{"formula": "HfNiPd6", "sg": "I4/mmm", "xc": "ML-r2SCAN", "visible light transmittance of a 10 nm film [%]": 19.0}
{"formula": "Y6Sn2TiS3", "sg": "Pmmm", "xc": "ML-r2SCAN", "visible light transmittance of a 10 nm film [%]": 36.8}